Surrogate-model predictions

Calculations on P6/mmm NbAu2(10-10) on Fm-3m CaO(100) with ML-predicted r²SCAN+rVV10 (remark: this method failed a lab check: work of separation) yield a work of interfacial separation of 1.37 J m-2.